ZnSr (room temperature) — ML-estimated elastic constant C11: 42.3 GPa